Values estimated by a neural network for known or invented materials

YPt₇Cu₅ (Imm2, no. 44) by ML-r²SCAN → reflectance at 650 nm 60.9 %
Ca₂Rh₄InAl₃ (P4₂/mnm, no. 136) by ML-r²SCAN → reflectance at 650 nm 62.9 %
LiMg₇Ti₃VO₁₆ (P2, no. 3) by ML-r²SCAN → ρ 3.66 g/cm3
Ga(IO₃)₃ (P6₃, no. 173) by ML-r²SCAN → Debye temperature from the first moment of the phonon density of states 685 K